# Predictions of a model fitted to DFT for possibly hypothetical materials (not calculations)

ML-r2SCAN with hybrid band edges gives an amorphous Zr0.9Ba0.1S1.9/monolayer MoS2 stack (remark: a learned potential made the glass; this method failed a lab check) a conduction band offset (Zr0.9Ba0.1S1.9 relative to MoS2) of 1.13 eV. ML-r²SCAN gives a neutral vacancy on the Zr sublattice in Ag6Ru21Zr2 [I212121, No. 24] (Zr-rich conditions) a formation energy E_f of 3.81 eV. ML-r2SCAN+rVV10 with HSE06 band edges gives a Sr2TiO4 (001)/tetragonal BaTiO3 (110) junction a valence-band edge of Sr2TiO4 above that of BaTiO3 of 0.98 eV. ML-HSE gives a Se-on-As substitution in As2PtSi3 [P1, No. 1] (remark: further charges may be stable) a (+1/0) defect level above the top of the valence band of 0.74 eV.